ML-hybrid DFT (HSE06) gives Sr4Bi4As3PO20 in P-4m2 an electronic contribution to the dielectric constant of 3.8. ML-DFT (r2SCAN) predicts that the (210) surface of Cd2Si2Ag4WS12 in Pna21 (from the bulk band edges) has an IP of 5.9 eV. ML-r²SCAN+rVV10 predicts that two-layer CrGeTe3 (remark: this method failed a lab check) has an ideal work of separation of 0.29 J/m^2. ML-DFT (r2SCAN) predicts that the interface between Yb3Ge5 and ZnO(000-1) has an interfacial energy γ of -2.5 J/m^2. ML-DFT (r2SCAN) gives a dilute Se dopant in Ca in Fm-3m an impurity solution energy relative to its pure element of -2.8 eV. ML-r²SCAN with hybrid band edges gives the 4H-SiC/amorphous Ge0.6Al0.4O1.8 interface (remark: a learned potential made the glass; this method failed a lab check) a ΔEc (Ge0.6Al0.4O1.8 relative to 4H-SiC) of 0.2 eV. ML-DFT (r2SCAN) predicts that Bi2CaB4S10 in P-1 has a bulk modulus B0 of 34 GPa. ML-DFT (r2SCAN) predicts that the (10-11) surface plane of Zn15La2Ge2 in R-3m has an electron work function of 3.9 eV. ML-r²SCAN+rVV10 gives the R-3m NaN3(01-12)/Pnma Ca3SiO(001) interface (remark: this method failed a lab check) a work of separation W_sep of 0.5 J/m^2. ML-DFT (r2SCAN) predicts that Pt6Fe2Ga10La3 in P4_332 has an E_form of -0.8 eV/atom. ML-r²SCAN+rVV10 gives the Y(10-10)/ML BiOCl contact an unrelaxed interfacial cleavage energy of 5.3 J/m^2. ML-r²SCAN+rVV10 gives Ba2SiS4 in P21/m (at 300 K) a lattice thermal conductivity without isotope scattering of 1.3 W/(m K). an ML model of a learned potential predicts that amorphous As20Ga2Se78 has a density of 4.2 g cm⁻³. ML-r²SCAN+rVV10 gives Tl6GeAs2S9 in Cm (remark: without LO-TO splitting) a highest Γ-point phonon frequency of 431 cm⁻¹. ML-hybrid DFT (HSE06) gives AlBeAgTe3 in Cc an estimated band gap Eg of 2.3 eV. an ML model of a learned potential predicts that amorphous Mg–Si–Al–O (24.3 at.% Mg, 14.7 at.% Si, 2.9 at.% Al and 58.1 at.% O) has a density of 2.7 g cm⁻³.